* AlZnPS (#9), at a temperature of 300 K: ML-r²SCAN+rVV10 50% thermal conductivity accumulation frequency 48.5 cm⁻¹
* RhGeF5 (#160), at a temperature of 300 K: ML-r²SCAN 50% thermal conductivity accumulation frequency 46.8 cm⁻¹
* Cs4HfZnTe5Se4 (P-1), at 300 K: ML-r²SCAN 50% thermal conductivity accumulation frequency 17.3 cm⁻¹
* ScYNa6As4 (#218), at a temperature of 300 K: ML-r²SCAN 50% thermal conductivity accumulation frequency 34.8 cm⁻¹
* GaRb6Sb3 (#11), at a temperature of 300 K: ML-r²SCAN+rVV10 50% thermal conductivity accumulation frequency 20.8 cm⁻¹
* Rb2LaBi2 (P1), at 300 K: ML-r²SCAN+rVV10 50% thermal conductivity accumulation frequency 18.5 cm⁻¹
* BeCsAsO4 (#33), at a temperature of 300 K: ML-r²SCAN 50% thermal conductivity accumulation frequency 70.9 cm⁻¹
* NiMg2Te4O10F2 (#2), at a temperature of 300 K: ML-r²SCAN+U 50% thermal conductivity accumulation frequency 45.0 cm⁻¹
* NaScC2N4 (#11), at a temperature of 300 K: ML-r²SCAN 50% thermal conductivity accumulation frequency 81.8 cm⁻¹
* CaBiO2F (P21/m), at 300 K: ML-r²SCAN 50% thermal conductivity accumulation frequency 42.5 cm⁻¹
* CaKPS4 (#62), at a temperature of 300 K: ML-r²SCAN+rVV10 50% thermal conductivity accumulation frequency 40.0 cm⁻¹
* Sr3PCl3 (I4132), at 300 K: ML-r²SCAN+rVV10 50% thermal conductivity accumulation frequency 34.9 cm⁻¹
* SnAg2P2O8 (#14), at a temperature of 300 K: ML-r²SCAN+U 50% thermal conductivity accumulation frequency 45.0 cm⁻¹
* iridium diphosphide (#58), at a temperature of 300 K: ML-r²SCAN 50% thermal conductivity accumulation frequency 84.9 cm⁻¹
* AlScBa2S5 (#36), at a temperature of 300 K: ML-r²SCAN+rVV10 50% thermal conductivity accumulation frequency 44.4 cm⁻¹
* ZnCaSi2P4 (#82), at a temperature of 300 K: ML-r²SCAN+rVV10 50% thermal conductivity accumulation frequency 52.4 cm⁻¹